Zn0.8125Mg0.1875O/Ga0.125Al0.875N heterojunction (substrate: Al0.9375Ga0.0625N(0001)) by ML-HSE06 with spin–orbit coupling (remark: this method failed a lab check) => conduction band lineup (Al0.875Ga0.125N measured from Mg0.1875Zn0.8125O) 1.35 eV
Zn0.5Cd0.5Se0.5Te0.5/Ga0.8125Al0.1875Sb heterojunction (substrate: GaSb(001)) by ML-HSE06 with spin–orbit coupling (remark: this method failed a lab check) => conduction band lineup (Al0.1875Ga0.8125Sb measured from Zn0.5Cd0.5Se0.5Te0.5) 0.30 eV
Zn0.8125Mg0.1875S0.0625Se0.9375/aluminum phosphide heterojunction (substrate: GaAs(110)) by ML-HSE06 with spin–orbit coupling (remark: this method failed a lab check) => conduction band lineup (AlP measured from Zn0.8125Mg0.1875S0.0625Se0.9375) -0.15 eV
GaP0.0625As0.9375/AlP0.1875As0.8125 heterojunction (substrate: GaAs(110)) by ML-HSE06 with spin–orbit coupling (remark: this method failed a lab check) => conduction band lineup (AlAs0.8125P0.1875 measured from GaAs0.9375P0.0625) 0.01 eV